Values estimated by a neural network for known or invented materials.

BiScCF2 (P3m1); ML-r2SCAN; maximum piezoelectric coupling k² for the thickness mode: 11.3 %
TiN(001) on a Nb-terminated NbB₂(0001) substrate; ML-r2SCAN+rVV10; interfacial distance: 2.1 Å
tetragonal FeMgGa₂ (P4/mmm, no. 123); ML-r2SCAN; minimum Drude plasma frequency over polarization directions: 3.2 eV
Sr3Rh4As4 (I-43m); ML-r2SCAN; absorptive part of the interband relative permittivity at 2 eV: 14
Ir3Ni13B2 (P6/mmm); ML-r2SCAN; density: 12 g cm⁻³
orthorhombic MgCoZn (Imma, no. 74); ML-r2SCAN; average volume per atom: 14 Å^3/atom
tetragonal CuGaSnSe₄ (I-4, no. 82), (103)-oriented surface; ML-r2SCAN; energy of filled surface states above the top of the valence band: 0.24 eV
monoclinic Mg₃ZnGa₃ (C2/m, no. 12); ML-r2SCAN; dip reflectance: 62 %